## a-Nd₀.₈Ti₀.₂O₁.₆ in contact with 1L-WS₂
ML-r²SCAN with hybrid band edges results
remark: a learned potential made the glass; this method failed a lab check; 4f levels left out
electron barrier: 3.1 eV

## a-La₀.₇B₀.₃O₁.₀₉N₀.₂₇ in contact with gallium nitride
ML-r²SCAN with hybrid band edges results
remark: a learned potential made the glass; this method failed a lab check
electron barrier: 1.6 eV